{"formula": "BaxSr1−xZrO3 (x = 0.5)/KNbO3 heterojunction, (001) orientation, at the in-plane lattice constant of Ba0.5Ca0.5HfO3", "xc": "an ML model of a dielectric-dependent hybrid + SOC", "remark": "this method failed a lab check", "conduction band offset ΔEc (positive if lower in Ba0.5Sr0.5ZrO3) [eV]": -2.20}
{"formula": "AuAl2TiS5", "sg": "Pm", "xc": "ML-r2SCAN+rVV10", "compression modulus [GPa]": 51.5}
{"formula": "Ca2NGe2", "sg": "P4/mbm", "xc": "ML-DFT (r2SCAN)", "intraband plasma frequency [eV]": 3.01}
{"formula": "Li2Nb3Sb3O16", "sg": "P21/m", "xc": "ML-DFT (r2SCAN)", "optical dielectric constant calculated with r2SCAN": 4.39}
{"formula": "Pd (001) coating on BaO-terminated BaSnO3 (001) (cubic perovskite type)", "xc": "ML-r2SCAN+rVV10", "remark": "this method failed a lab check", "work of separation [J/m²]": 0.99}
{"formula": "amorphous Si0.82Y0.13Al0.05O0.622N0.859", "xc": "ML-r2SCAN+rVV10", "remark": "a learned potential made the glass", "modulus of elasticity [GPa]": 165}
{"formula": "Mo3Ti gate on HfO2", "xc": "ML-DFT (r2SCAN)", "remark": "a learned potential made the glass; this method failed a lab check", "effective gate work function φm,eff [eV]": 3.78}
{"formula": "Ta (110) coating on MgO (001) (rock salt type)", "xc": "ML-r2SCAN+rVV10 with HSE06 band edges", "Ec − EF at the interface [eV]": 2.67}
{"formula": "amorphous Ga79Y21 oxide", "xc": "ML-DFT (r2SCAN)", "remark": "a learned potential made the glass", "ΔEf [eV per atom]": -2.53}
{"formula": "CaZn4In", "sg": "P-6m2", "case": "(10-12) slab", "xc": "ML-DFT (r2SCAN)", "work function φ [eV]": 3.81}
{"formula": "V2NiAg2PbO7", "sg": "P3m1", "xc": "ML-HSE06, on the structure from r2SCAN+U+rVV10", "electronic dielectric constant": 5.91}
{"formula": "Mn2Fe", "sg": "C2/c", "case": "(110) slab", "xc": "ML-DFT (r2SCAN)", "work function φ [eV]": 3.94}